Estimated by a model fitted to DFT

Pd (111) on top of B-terminated ScB2 (11−21) (aluminium diboride type) was studied in ML-r2SCAN+rVV10 (remark: this method has passed no lab check, and failed one on pairs that react), where its work of separation equals 4.6 J/m².
Within ML-r2SCAN+rVV10, a hexagonal YB2 (11-20)/cubic RbCl (110) junction (remark: this method failed a lab check: work of separation) is found to have a work of separation of 0.54 J/m².
Within ML-r2SCAN+rVV10, In(101) on Si-ended V3Si(111) (A15 structure) (remark: this method has passed no lab check, and failed one on pairs that react) is found to have a work of separation of 2.2 J/m².
Within ML-r2SCAN+rVV10, a hexagonal PtSb (10-11)/cubic Laves phase ScNi2 (110) junction is found to have a work of separation of 3.44 J/m².
Within ML-r2SCAN+rVV10, an orthorhombic Cu3Sn (001)/cubic NbN (100) junction is found to have a work of separation of 1.34 J/m².
Fm-3m Mg2Ge(110) on Fm-3m BaF2(110) was studied in ML-r2SCAN+rVV10, where its work of separation equals 1.07 J/m².
Within ML-r2SCAN+rVV10, an A15 Nb3Au (100)/antiperovskite K3OI (110) junction (remark: this method failed a lab check: work of separation) is found to have a work of separation of 0.52 J/m².
a D022 NbGa3 (001)/cubic antiperovskite K3AuO (110) junction was studied in ML-r2SCAN+rVV10 (remark: this method failed a lab check: work of separation), where its work of separation equals 0.52 J/m².
Within ML-r2SCAN+rVV10, a perovskite GdScO3 (001)/orthorhombic CaZrO3 (001) junction is found to have a work of separation of 3.25 J/m².
a tetragonal Ba2Nb5O9 (001)/cubic LiBr (100) junction was studied in ML-r2SCAN+rVV10 (remark: this method failed a lab check: work of separation), where its work of separation equals 0.69 J/m².
a cubic Cu3Au (111)/rhombohedral YOF (0001) junction was studied in ML-r2SCAN+rVV10 (remark: this method failed a lab check: work of separation), where its work of separation equals 0.39 J/m².
Within ML-r2SCAN+rVV10, a CsCl-type NdHg (111)/rhombohedral Bi (01-12) junction is found to have a work of separation of 1.54 J/m².
P6/mmm YGa2(0001) on Fm-3m NdSe(100) was studied in ML-r2SCAN+rVV10, where its work of separation equals 1.56 J/m².
a cubic CaTe (100)/cubic AlSb (110) junction was studied in ML-r2SCAN+rVV10, where its work of separation equals 0.26 J/m².
Within ML-r2SCAN+rVV10, a cubic Ta3Al2C (110)/CsCl-type YbPd (110) junction is found to have a work of separation of 2.9 J/m².
Pm-3m TmAu(111) on P21/c MoO2(010) was studied in ML-r2SCAN+rVV10, where its work of separation equals 2.52 J/m².
Pnma Sr2Sn(001) on Ibam SiS2(010) was studied in ML-r2SCAN+rVV10, where its work of separation equals 0.46 J/m².
I4/mmm In(101) on F-43m TiCoSb(110) was studied in ML-r2SCAN+rVV10 (remark: this method failed a lab check: work of separation), where its work of separation equals 1.76 J/m².
Im-3m W(110) on Imm2 Cu2SnTe3(121) was studied in ML-r2SCAN+rVV10, where its work of separation equals 2.46 J/m².
Within ML-r2SCAN+rVV10, a WC-type MoP (10-10)/cubic Mo3Ge (100) junction is found to have a work of separation of 3.69 J/m².
a monoclinic Ga2O3 (100)/tetragonal Ba2CaWO6 (001) junction was studied in ML-r2SCAN+rVV10, where its work of separation equals 1.44 J/m².
Within ML-r2SCAN+rVV10, a cubic LuS (100)/fcc Co (100) junction is found to have a work of separation of 2.19 J/m².
a tetragonal PtS (001)/cubic LiCl (100) junction was studied in ML-r2SCAN+rVV10, where its work of separation equals 0.29 J/m².
Within ML-r2SCAN+rVV10, a rhombohedral NiS (02-21)/cubic BaS (100) junction (remark: this method failed a lab check: work of separation) is found to have a work of separation of 0.7 J/m².
a hexagonal Nd (0001)/antifluorite Ir2P (110) junction was studied in ML-r2SCAN+rVV10, where its work of separation equals 3.91 J/m².
W (110) on top of LaGaO3 (010) (orthorhombic perovskite type) was studied in ML-r2SCAN+rVV10 (remark: this method failed a lab check: a work of adhesion's change between two substrates), where its work of separation equals 2.88 J/m².
a tetragonal NdOBr (001)/perovskite PrScO3 (001) junction was studied in ML-r2SCAN+rVV10, where its work of separation equals 0.51 J/m².
Fm-3m Al(111) on Fd-3m Bi2Ir2O7(111) was studied in ML-r2SCAN+rVV10, where its work of separation equals 3.44 J/m².
a rhombohedral MoS2 (0001)/cubic C (111) junction was studied in ML-r2SCAN+rVV10, where its work of separation equals 0.9 J/m².
a β-MoTe2 (001)/cubic InAs (110) junction was studied in ML-r2SCAN+rVV10 (remark: this method failed a lab check: work of separation), where its work of separation equals 0.25 J/m².
a hexagonal V2AlC (0001)/tetragonal Sn (101) junction was studied in ML-r2SCAN+rVV10, where its work of separation equals 3.29 J/m².
Within ML-r2SCAN+rVV10, I4/mcm W5Si3(101) on Cmcm Al2TiO5(010) (remark: this method failed a lab check: work of separation) is found to have a work of separation of 1.45 J/m².